Surrogate-model predictions

Calculations on aluminum-site titanium neighboring the copper interstitial (Ti_Al–Cu_i) in α-aluminium oxide (space group R-3c) with ML-estimated HSE yield a binding energy (positive if they attract) (Ti_Al(-1) + Cu_i(+1) → Ti_Al–Cu_i(0)) of 1.32 eV.

Calculations on Nb on Hf's site next to Zr on Hf's site in monoclinic HfO2 (space group P21/c) with ML-estimated HSE yield a binding energy (positive if they attract) (Nb_Hf(0) + Zr_Hf(0) → Nb_Hf–Zr_Hf(0)) of 0 eV.

With surrogate HSE, we obtain for nitrogen-site carbon neighboring silicon-site carbon (C_N–C_Si) in beta-trisilicon tetranitride (space group P63/m) (remark: shallow levels aren't counted) a transition level above valence band (+2/+1) of 0.46 eV.

Calculations on yttrium-site potassium neighboring yttrium-site tungsten (K_Y–W_Y) in C-type yttrium(III) oxide with ML-predicted HSE yield a binding energy (positive if they attract) (K_Y(-2) + W_Y(+3) → K_Y–W_Y(+1)) of 2.01 eV.

With estimated r²SCAN, we obtain for Cr_i diffusion in wurtzite aluminium nitride (1+ charge state) a migration barrier of 2.04 eV.

Calculations on chlorine at a substitutional site neighboring tellurium at a substitutional site (Cl_Ge–Te_Ge) in diamond-cubic germanium with estimated HSE (remark: shallow levels aren't counted) yield a transition level above valence band (+1/0) of 0.72 eV.

With surrogate HSE, we obtain for zinc-site germanium neighboring the manganese interstitial (Ge_Zn–Mn_i) in zinc blende ZnS (space group F-43m) a binding energy (positive if they attract) (Ge_Zn(+2) + Mn_i(+2) → Ge_Zn–Mn_i(+4)) of -1.62 eV.

Calculations on gallium-site lithium neighboring a missing gallium atom (Li_Ga–V_Ga) in β-gallia with surrogate HSE yield a binding energy (positive if they attract) (Li_Ga(-2) + v_Ga(+1) → Li_Ga–v_Ga(-1)) of 1.05 eV.

Calculations on indium-site titanium neighboring the vanadium interstitial in cubic indium sesquioxide with estimated HSE yield a binding energy (positive if they attract) (Ti_In(+1) + vanadium_i(+3) → Ti_In–vanadium_i(+4)) of -0.73 eV.

With ML-predicted HSE, we obtain for aluminum-site germanium neighboring lanthanum-site strontium (Ge_Al–Sr_La) in rhombohedral lanthanum aluminum oxide (space group R-3c) a binding energy (positive if they attract) (Ge_Al(0) + Sr_La(-1) → Ge_Al–Sr_La(-1)) of -0.01 eV.

With estimated HSE, we obtain for gallium-site cadmium neighboring gallium-site potassium (Cd_Ga–K_Ga) in wurtzite gallium(III) nitride (space group P63mc) (remark: shallow levels aren't counted) a transition level above valence band (-2/-3) of 2.04 eV.

With ML-r²SCAN, we obtain for Fe_i diffusion in rutile stannic oxide (1+ charge state) a migration barrier of 0.36 eV.

Calculations on lanthanum-site hafnium neighboring lanthanum-site manganese (Hf_La–Mn_La) in hexagonal lanthanum(III) oxide (space group P-3m1) with estimated HSE (remark: shallow levels aren't counted) yield a transition level above valence band (+2/+1) of 1.52 eV.

With ML-estimated HSE, we obtain for hafnium-site silver neighboring hafnium-site molybdenum (Ag_Hf–Mo_Hf) in zircon-type hafnium orthosilicate a binding energy (positive if they attract) (Ag_Hf(-3) + Mo_Hf(-1) → Ag_Hf–Mo_Hf(-4)) of -0.77 eV.

With ML-predicted HSE, we obtain for zinc-site silver neighboring oxygen-site selenium (Ag_Zn–Se_O) in zincite (zinc(II) oxide) a binding energy (positive if they attract) (Ag_Zn(0) + Se_O(0) → Ag_Zn–Se_O(0)) of 0.53 eV.

Calculations on V_N-mediated Cd_N diffusion in rock salt titanium mononitride with estimated r²SCAN yield a migration barrier of 3.36 eV.

Calculations on zirconium-site niobium neighboring the nickel interstitial (Nb_Zr–Ni_i) in m-zirconium oxide with ML-HSE yield a binding energy (positive if they attract) (Nb_Zr(-1) + Ni_i(0) → Nb_Zr–Ni_i(-1)) of 0.43 eV.

With surrogate HSE, we obtain for Sc on In's site next to interstitial Fe in zinc-blende InP (space group F-43m) a binding energy (positive if they attract) (Sc_In(0) + Fe_i(0) → Sc_In–Fe_i(0)) of 0.15 eV.

Calculations on palladium at a substitutional site neighboring scandium at a substitutional site (Pd_Si–Sc_Si) in c-elemental silicon with ML-HSE yield a binding energy (positive if they attract) (Fermi level at the valence band's top) of 1.4 eV.

With surrogate HSE, we obtain for carbon-site gallium neighboring silicon-site gallium (Ga_C–Ga_Si) in 4H-carborundum (space group P63mc) a binding energy (positive if they attract) (Ga_C(+1) + Ga_Si(0) → Ga_C–Ga_Si(+1)) of 1.48 eV.

Calculations on zirconium-site germanium neighboring hafnium-site yttrium (Ge_Zr–Y_Hf) in ordered Hf0.5Zr0.5O2 (space group Pc) (an ordered alloy) with ML-predicted HSE yield a binding energy (positive if they attract) (Fermi level at the conduction band's bottom) of -0.15 eV.

Calculations on magnesium-site titanium neighboring a magnesium interstitial (Ti_Mg–Mg_i) in magnesia (space group Fm-3m) with surrogate HSE (remark: shallow levels aren't counted) yield a transition level above valence band (+1/0) of 5.88 eV.

With ML-predicted HSE, we obtain for germanium-site gold neighboring silicon-site phosphorus (Au_Ge–P_Si) in zinc blende Si0.5Ge0.5 (an ordered alloy) a binding energy (positive if they attract) (Au_Ge(-2) + P_Si(+1) + e⁻ → Au_Ge–P_Si(-2)) of 1.13 eV.

Calculations on arsenic-site selenium neighboring a missing gallium atom (Se_As–V_Ga) in cubic gallium(III) arsenide with estimated HSE yield a binding energy (positive if they attract) (between neutral defects) of 2.01 eV.